Surrogate-model predictions

ML-estimated HSE06 run on 4H-SiC, vacancy on the Si site beside In in place of one C atom finished: energy lowering upon pairing, In_C(+1) + v_Si(0) → In_C–v_Si(+1) = 5.12 eV
ML-predicted HSE06 run on monoclinic HfO2, Se_O-H_i complex finished: binding energy (positive if they attract) (between neutral defects) = 0.43 eV
ML-estimated HSE06 run on bixbyite In2O3 (Ia-3), Be_In-N_i complex finished: binding energy of the pair in charge state +2 = 2.28 eV
estimated HSE06 run on wurtzite GaN (P63mc), Zr atom occupying a Ga site beside a Ca_Ga substitution finished: binding energy when E_F lies at the conduction band's bottom = 0.56 eV
ML-predicted HSE06 run on zinc-blende InP, substitutional F on the P site next to the Se-on-P substitution finished: charge-neutral pair binding energy = 0.48 eV
ML-HSE06 run on cubic BN, O at a N site beside Na at a B site finished: binding energy for E_F pinned at the conduction band's bottom = 2.68 eV
surrogate HSE06 run on rutile GeO2, Li at a site normally held by Ge with one Ga atom in place of a host Ge atom as its nearest neighbour finished: fixed-charge binding energy (q = +1) = 0.91 eV
surrogate HSE06 run on Hf0.5Zr0.5O2 in hafnia's polar orthorhombic form, with Hf and Zr in alternate (001) planes, Al_Hf-Sb_Zr pair finished: binding energy (positive if they attract) (Al_Hf(-1) + Sb_Zr(+1) → Al_Hf–Sb_Zr(0)) = 0.41 eV
ML-predicted HSE06 run on monoclinic ZrO2, complex of a K atom occupying a Zr site and an O_i interstitial finished: pair binding energy for a Fermi level at the host's own trapped hole's level = 0.1 eV
ML-predicted HSE06 run on β-Ga2O3, single Ni interstitial directly beside the S-on-O substitution finished: binding energy of the +4 complex = -0.86 eV
estimated HSE06 run on corundum (Al2O3), extra, interstitial Al atom next to an extra, interstitial Cr atom finished: neutral-state association energy = 2.48 eV
ML-estimated HSE06 run on zinc-blende GaAs (F-43m), Li_Ga-F_i complex finished: binding energy (positive if they attract) (Li_Ga(-2) + F_i(-1) → Li_Ga–F_i(-3)) = -0.32 eV
ML-estimated HSE06 run on hafnon, HfSiO4, Ba_Si-O_i pair finished: E_B (neutral) = 1.77 eV
ML-HSE06 run on wurtzite AlN, Si occupying one Al site adjacent to the La_Al substitutional defect finished: binding energy (positive if they attract) (La_Al(0) + Si_Al(+1) + e⁻ → La_Al–Si_Al(0)) = 0.49 eV
ML-predicted HSE06 run on cassiterite (SnO2), complex of Br substituting for O and a missing Sn atom finished: reaction energy gain for Br_O(+1) + v_Sn(-4) → Br_O–v_Sn(-3) = 3.47 eV
surrogate HSE06 run on hexagonal La2O3 (P-3m1), Al substituting for La immediately neighbouring Ti occupying one La site finished: energy released by the reaction Al_La(0) + Ti_La(+1) → Al_La–Ti_La(+1) = 0.31 eV